Surrogate-model predictions

With ML-estimated HSE06, we obtain for a nearest-neighbor pair of interstitial copper and an extra, interstitial carbon atom in cubic Sc2O3 (space group Ia-3) a binding energy (positive if they attract) (C_i(-1) + Cu_i(+1) → C_i–Cu_i(0)) of 1.12 eV. Calculations on an Al_Y substitution next to S on the O site in bixbyite Y2O3 with ML-HSE06 yield a binding energy of the pair in charge state +2 of 1.65 eV. Calculations on a nearest-neighbor pair of interstitial lithium and a Mg_B substitution in cubic BN with ML-predicted HSE06 (remark: shallow levels aren't counted) yield a +1/0 transition level relative to the CBM (downward) of 5.61 eV. Calculations on a Sn_Ga substitution next to the P vacancy in zinc-blende GaP with ML-HSE06 (remark: shallow levels aren't counted) yield a thermodynamic charge transition level (+2/0) from the valence band of 0.83 eV.